Estimated by a model fitted to DFT

ML-r²SCAN+rVV10 run on P-62m Pd2Si(10-10) on Pna21 ZnCl2(100) (remark: this method failed a lab check: work of separation) finished: W_sep = 0.85 J m⁻²
ML-r²SCAN+rVV10 run on niobium diarsenide (001)/Pt5Se4(001) junction finished: W_sep = 2.29 J m⁻²
ML-r²SCAN+rVV10 run on tungsten diphosphide (010)/silicon ditelluride (0001) junction finished: W_sep = 0.33 J m⁻²
ML-r²SCAN+rVV10 run on lutetium niobate (110)/AgCd2GaS4(100) junction finished: W_sep = 0.91 J m⁻²
ML-r²SCAN+rVV10 run on ThRh3(100)/YZn(100) junction finished: W_sep = 4.6 J m⁻²
ML-r²SCAN+rVV10 run on HfIr3(100)/tin(110) junction finished: W_sep = 3.87 J m⁻²
ML-r²SCAN+rVV10 run on molybdenum mononitride (11-20)/copper(II) sulfide (0001) junction finished: W_sep = 2.44 J m⁻²
ML-r²SCAN+rVV10 run on lanthanum fluorosulfide (101)/PdP2O6(210) junction finished: W_sep = 2.1 J m⁻²